Surrogate-model predictions

With ML-estimated r2SCAN+rVV10, we obtain for Fm-3m NaBr(110) on P4/nmm LaCuOS(102) a work of separation of 0.63 J/m².